Properties predicted by machine learning (not simulated directly)

We ran ML-r2SCAN meta-GGA on As3 Cu2 H1 Mg2 O12 (space group Cm, #8) and found that its electron effective mass m* is 13.2 m_0.
We ran ML-r²SCAN with HSE06 band edges on a P monovacancy in ordered In0.5Al0.5P (space group I-42d, #122) (remark: further charges may be stable) and found that its acceptor ionization energy (−/0) is 1.60 eV.
We ran ML-r2SCAN meta-GGA on the (210) facet of Ca-Ni-Sn-Au compound CaNiSn4Au8 (space group Pmn2_1, #31) and found that its work function is 4.33 eV.
We ran ML-r²SCAN with HSE06 band edges on a F-for-O substitution in β-tungsten trioxide (space group Pbcn, #60) (remark: further charges may be stable) and found that its transition level ε(0/+) measured from the VBM is 2.86 eV.
When the Ti-Nb-Mo compound TiNb2Mo (space group F-43m, #216) is calculated with ML-r2SCAN meta-GGA, the estimated E_g is 0.00 eV.
When InGa3N4(010) [wurtzite (11-20)] with an Ir(110) overlayer is calculated with ML-r²SCAN+rVV10 (remark: this method failed a lab check), the interface separation energy is 2.76 J m-2.
We ran ML-r²SCAN+rVV10 on a TiS2 contact to ZrS3 monolayer and found that its unrelaxed interfacial cleavage energy is 0.27 J m-2.
When CsVF4·2H2O (space group C2/c) is calculated with ML-r²SCAN+U and HSE06, the high-frequency dielectric constant is 2.16.
We ran ML-r2SCAN meta-GGA on Ti2WAl (space group Fm-3m) and found that its plasma energy ħω_p is 3.91 eV.
When Br6 O10 Pb13 (space group C2/c, #15) is calculated with ML-r2SCAN meta-GGA, the G is 11.9 GPa.
We ran ML-r2SCAN meta-GGA on Al5 Bi1 Ca7 Ni15 Sb2 (space group P31m, #157) and found that its G is 36.8 GPa.
We ran ML-r2SCAN meta-GGA on amorphous SiO2 with a RuSb metal gate (remark: a learned potential made the glass) and found that its work of separation with slabs frozen at the interface geometry is 0.04 J m-2.